Estimated by a model fitted to DFT

We ran ML-predicted r2SCAN+rVV10 on Sr-terminated SrVO3 (001) with an Ir (111) overlayer (remark: this method has passed no lab check, and failed one on pairs that react) and found that its reversible work per unit area to separate the interface into two free surfaces is 1.5 J/m².
When the Nb (100)/TiAl (110) interface is calculated with ML-predicted r2SCAN+rVV10, the work per unit area to separate the interface into two free surfaces is 3.63 J/m².
When the HfSi2 (001)/PtSi (011) interface is calculated with ML-predicted r2SCAN+rVV10, the work per unit area to separate the interface into two free surfaces is 2.22 J/m².
We ran ML-predicted r2SCAN+rVV10 on the MgRh2O4 (111)/Na2PtO2 (011) interface and found that its work per unit area to separate the interface into two free surfaces is 2.04 J/m².
When Pmmn Ag3Sn(021) on R-3m PtTe(0001) is calculated with ML-predicted r2SCAN+rVV10, the work per unit area to separate the interface into two free surfaces is 0.87 J/m².
We ran ML-predicted r2SCAN+rVV10 on Zr(0001) on MgB2(10−11) (aluminium diboride structure) (remark: this method has passed no lab check, and failed one on pairs that react) and found that its reversible work per unit area to separate the interface into two free surfaces is 3.93 J/m².
When the FeAl6 (001)/ZrN (100) interface is calculated with ML-predicted r2SCAN+rVV10, the work per unit area to separate the interface into two free surfaces is 1.84 J/m².
When P-3m1 PtTe2(0001) on P-6m2 TaN(10-10) is calculated with ML-predicted r2SCAN+rVV10, the work per unit area to separate the interface into two free surfaces is 0.57 J/m².
When I-43d Y2C3(110) on I4/mmm Pr2O2Te(103) is calculated with ML-predicted r2SCAN+rVV10 (remark: this method failed a lab check: work of separation), the work per unit area to separate the interface into two free surfaces is 1.38 J/m².
When the Bi2O2S (021)/Pr2O2S (0001) interface is calculated with ML-predicted r2SCAN+rVV10, the work per unit area to separate the interface into two free surfaces is 0.69 J/m².
We ran ML-predicted r2SCAN+rVV10 on the Co2Si (100)/NaMgF3 (001) interface (remark: this method failed a lab check: work of separation) and found that its work per unit area to separate the interface into two free surfaces is 0.88 J/m².
We ran ML-predicted r2SCAN+rVV10 on the NaLuS2 (10-14)/InGaP2 (112) [zincblende (110)] interface and found that its work per unit area to separate the interface into two free surfaces is 0.64 J/m².
We ran ML-predicted r2SCAN+rVV10 on Pm-3m YZn(100) on Pnma SrCaSn(100) (remark: this method failed a lab check: work of separation) and found that its work per unit area to separate the interface into two free surfaces is 1.3 J/m².
When Fm-3m YH2(111) on Fddd TiSi2(010) is calculated with ML-predicted r2SCAN+rVV10, the work per unit area to separate the interface into two free surfaces is 1.8 J/m².
We ran ML-predicted r2SCAN+rVV10 on Pm-3m MgAg(110) on P4/mbm Nb3Si2(100) and found that its work per unit area to separate the interface into two free surfaces is 2.34 J/m².
When the Zr2Se (010)/LiPb (10-11) interface is calculated with ML-predicted r2SCAN+rVV10, the work per unit area to separate the interface into two free surfaces is 1.69 J/m².
We ran ML-predicted r2SCAN+rVV10 on the HgF2 (100)/Li2O (111) interface and found that its work per unit area to separate the interface into two free surfaces is 0.77 J/m².
When the LaGaO3 (100)/YScO3 (100) interface is calculated with ML-predicted r2SCAN+rVV10, the work per unit area to separate the interface into two free surfaces is 3.14 J/m².
When the La2Hf2O7 (110)/CaF2 (110) interface is calculated with ML-predicted r2SCAN+rVV10, the work per unit area to separate the interface into two free surfaces is 1.07 J/m².
When CoSi2 (111) with a Ca (001) overlayer is calculated with ML-predicted r2SCAN+rVV10 (remark: this method has passed no lab check, and failed one on pairs that react), the reversible work per unit area to separate the interface into two free surfaces is 2.57 J/m².
We ran ML-predicted r2SCAN+rVV10 on the YZn (100)/ScPt3 (100) interface and found that its work per unit area to separate the interface into two free surfaces is 4.44 J/m².
We ran ML-predicted r2SCAN+rVV10 on the V8N (110)/ZnGa2Te4 (100) interface (remark: this method failed a lab check: work of separation) and found that its work per unit area to separate the interface into two free surfaces is 2.16 J/m².
We ran ML-predicted r2SCAN+rVV10 on Fm-3m ScB12(111) on P-3m1 La2O2S(0001) (remark: this method failed a lab check: work of separation) and found that its work per unit area to separate the interface into two free surfaces is 1.76 J/m².
We ran ML-predicted r2SCAN+rVV10 on the Sb2Te (0001)/GaO2H (100) interface (remark: this method failed a lab check: work of separation) and found that its work per unit area to separate the interface into two free surfaces is 0.24 J/m².
We ran ML-predicted r2SCAN+rVV10 on the ScRh3 (100)/Pt (100) interface and found that its work per unit area to separate the interface into two free surfaces is 5.61 J/m².
When the PbI2 (0001)/LaBr3 (10-10) interface is calculated with ML-predicted r2SCAN+rVV10, the work per unit area to separate the interface into two free surfaces is 0.18 J/m².
When Fm-3m Pd(100) on R-3m PtCoO2(0001) is calculated with ML-predicted r2SCAN+rVV10, the work per unit area to separate the interface into two free surfaces is 4.8 J/m².
We ran ML-predicted r2SCAN+rVV10 on the Ta (110)/NbPd3 (101) interface and found that its work per unit area to separate the interface into two free surfaces is 4.45 J/m².
When Im-3m Na(100) on I4/m Ti5Se4(110) is calculated with ML-predicted r2SCAN+rVV10, the work per unit area to separate the interface into two free surfaces is 0.59 J/m².
When P4/mmm TaRu(111) on Pm-3m CoGa(110) is calculated with ML-predicted r2SCAN+rVV10, the work per unit area to separate the interface into two free surfaces is 4.12 J/m².
We ran ML-predicted r2SCAN+rVV10 on the MgPdF6 (01-12)/HfSe3 (001) interface and found that its work per unit area to separate the interface into two free surfaces is 0.31 J/m².
When the bcc W (110)/Cr3C (001) interface is calculated with ML-predicted r2SCAN+rVV10, the work per unit area to separate the interface into two free surfaces is 6.11 J/m².